Estimates from a network trained on simulations for materials that may not exist:

ML-r2SCAN run on rhombohedral Cs₂SrNb₆Cl₁₈(101̄1) (space group No. 148), from the bulk band edges finished: ionisation energy = 4.93 eV
ML-r2SCAN+rVV10 run on cubic Ca₃NI₃(100) (space group No. 214), from the bulk band edges finished: ionisation energy = 5.18 eV
ML-HSE06 run on CuMg3O4 (space group Pmn21), (110) surface, from the bulk band edges finished: ionisation energy = 5.75 eV
ML-HSE06 run on orthorhombic Ba₃ZnO₄(010) (space group No. 36), from the bulk band edges finished: ionisation energy = 3.68 eV
ML-HSE06 run on Sr3(BO3)As (space group P63/mmc), (21-30) surface, from the bulk band edges finished: ionisation energy = 2.83 eV
ML-HSE06 run on orthorhombic CaOs₂O₆(010) (space group No. 26), from the bulk band edges finished: ionisation energy = 6.39 eV
ML-HSE06 run on monoclinic AcZrMo₃P₂O₁₄(010) (space group No. 14), from the bulk band edges finished: ionisation energy = 5.63 eV
ML-HSE06 run on InAs2N4F (space group C2/m), (10-1) surface, from the bulk band edges finished: ionisation energy = 7.10 eV
ML-r2SCAN run on double perovskite NaCa₂IO₆(001), from the bulk band edges finished: ionisation energy = 4.85 eV
ML-r2SCAN run on tetragonal ordered Cs₀.₂₅K₀.₇₅Li₃SiO₄(112) (space group No. 87), from the bulk band edges finished: ionisation energy = 4.26 eV
ML-HSE06 run on orthorhombic YPrO₂Se(110) (space group No. 36), from the bulk band edges (remark: 4f levels left out) finished: ionisation energy = 5.04 eV
ML-r2SCAN+rVV10 run on tetragonal Ca₃CdTe₄(101) (space group No. 121), from the bulk band edges finished: ionisation energy = 5.58 eV
ML-HSE06 run on Sr2Nb2CuO8 (space group P1), (-121) surface, from the bulk band edges finished: ionisation energy = 7.31 eV
ML-HSE06 run on Cs2NpO4 (space group I4/mmm), (107) surface, from the bulk band edges finished: ionisation energy = 4.74 eV
ML-r2SCAN run on monoclinic Li₃Ra₂TaN₄(101̄) (space group No. 15), from the bulk band edges finished: ionisation energy = 2.10 eV
ML-HSE06 run on Tm2OSe2 (space group P21/c), (10-2) surface, from the bulk band edges (remark: 4f levels left out) finished: ionisation energy = 5.95 eV